Estimates for ideal, clean interfaces

estimated r²SCAN+rVV10 run on W₅Si₃(101)/CuGaTe₂(110) interface (remark: this method failed a lab check: work of separation) finished: ideal work of separation (W_sep) = 1.89 J/m²
estimated r²SCAN+rVV10 run on Re(0001)/PtSi(111) interface (remark: this method has passed no lab check, and failed one on pairs that react) finished: separation work = 3.51 J/m²
estimated r²SCAN+rVV10 run on P63/mmc Ti2AlC(0001) on R-3m KLaTe2(11-20) (remark: this method failed a lab check: work of separation) finished: ideal work of separation (W_sep) = 1.46 J/m²
estimated r²SCAN+rVV10 run on P63/mmc V2AlC(0001) on R-3c CaCO3(10-11) (remark: this method failed a lab check: work of separation) finished: ideal work of separation (W_sep) = 0.93 J/m²